The numbers that follow are not calculations or measurements: all are machine-learned estimates of what the specified method would give. Some random noise has been added.

The ML-estimated r2SCAN+rVV10 functional places the relaxed adhesion energy (work per area to split the interface, minimized over which surface keeps the impurity) for an interface holding P at a dose of 3.7e14 cm^-2 between W(110) and TaN(110) (rock salt structure) (remark: this method has passed no lab check, and failed one on pairs that react) at 3.0 J/m².
If ML-estimated HSE06 is used for an empty Mo lattice site and Hf on the Te sublattice on neighbouring sites in monolayer MoTe2, the resulting defect-pair binding energy (all species neutral, positive for attraction) is 3.04 eV.
Estimated neutral complex binding energy for interstitial Cr next to a single Be atom replacing Ge in SiGe (ML-estimated HSE06): 1.8 eV.
The defect-defect binding energy for the Mn_i defect with a substitutional F atom as its nearest neighbour in germanium (remark: all defects neutral), according to ML-estimated HSE06, is about 2.02 eV.
At the ML-estimated r2SCAN level, the minimum segregation energy (interface minus semiconductor interior, at the most favourable site) for the Ru interstitial at the interface of Si(110) with an overlayer of CoSi (remark: an idealized interface) is -3.4 eV.
What does ML-estimated r2SCAN+rVV10 give for the work of adhesion (energy per area to part the interface into relaxed surfaces, leaving the impurity where the energy is lower) of the Re(0001)/rutile-type TiO2(101) stack with 3.0e14 atoms/cm² of H between the layers (remark: this method failed a lab check: a work of adhesion's change between two substrates)? 1.4 J/m².
The short answer is that the ML-estimated HSE06 binding energy (cost of moving the two defects far apart, all species neutral) for one Pt atom in an interstitial position taken up by the O monovacancy in In2O3 (Ia-3) is 2.8 eV.
